Estimated by a model fitted to DFT

β-Si3N4, (Ga_N + P_N) complex by ML-predicted HSE06 (remark: shallow levels aren't counted) => (2+/+) defect level above the top of the valence band 1.26 eV
4H-SiC, (F_C + Nb_Si) complex by ML-HSE06 (remark: shallow levels aren't counted) => (+/0) defect level above the top of the valence band 1.83 eV
alpha-quartz GeO2 in P3121, Y on Ge's site next to interstitial Mn by estimated HSE06 => complex binding energy (energy cost of separating the pair) for neutral pair from neutral constituents 3.97 eV
Al2O3 in R-3c, #167, Au diffusing interstitially, corundum, +3 charge state by ML-r²SCAN => migration barrier 2.54 eV
hafnon (HfSiO4), (Y_Hf + Vac_O) complex by surrogate HSE06 (remark: shallow levels aren't counted) => (+/−) defect level above the top of the valence band 3.73 eV
GaN, (Be_Ga + Si_N) complex by estimated HSE06 => complex binding energy (energy cost of separating the pair) for Be_Ga× + Si_N••• + h⁺ → (Be_Ga–Si_N)•••• 4.16 eV
AlN, (As_N + Zr_Al) complex by ML-estimated HSE06 (remark: shallow levels aren't counted) => (4+/3+) defect level above the top of the valence band 0.14 eV
Si, (Ag_Si + N_Si) complex by ML-HSE06 => complex binding energy (energy cost of separating the pair) for Ag_Si× + N_Si• → (Ag_Si–N_Si)• 1.61 eV
zinc blende SiGe, (O_Si + Vac_Si) complex, chemically ordered alloy by ML-estimated HSE06 => complex binding energy (energy cost of separating the pair) for Fermi level at the conduction band minimum 0.96 eV
2H-MoS2 in P63/mmc, Be on Mo's site next to a vacancy of Mo by estimated HSE06 => complex binding energy (energy cost of separating the pair) for Be_Mo′ + Vac_Mo′ → (Be_Mo–Vac_Mo)′′ 1.32 eV
HfO2 in Pca21, Be on Hf's site next to Sr on Hf's site by ML-HSE06 (remark: shallow levels aren't counted) => (2−/4−) defect level above the top of the valence band 2.23 eV
zircon-type ZrSiO4, (C_Si + Vac_O) complex by ML-estimated HSE06 => complex binding energy (energy cost of separating the pair) for Fermi level at the valence band maximum 1.24 eV
diamond-cubic Ge in Fd-3m, Pd on Ge's site next to Si on Ge's site by ML-HSE06 => complex binding energy (energy cost of separating the pair) for Pd_Ge× + Si_Ge× → (Pd_Ge–Si_Ge)× 0.07 eV
β-Ga2O3 in C2/m, F on O's site next to Si on O's site by ML-predicted HSE06 (remark: shallow levels aren't counted) => (3+/+) defect level below the bottom of the conduction band 2.05 eV
CdTe, C dopant on a Te site neighboring vanadium at an interstitial site by surrogate HSE06 => complex binding energy (energy cost of separating the pair) for C_Te× + vanadium_i•• → (C_Te–vanadium_i)•• 0.91 eV
GaSb, (Fe_Ga + Re_Ga) complex by ML-estimated HSE06 => complex binding energy (energy cost of separating the pair) for Fe_Ga′ + Re_Ga× → (Fe_Ga–Re_Ga)′ 0.1 eV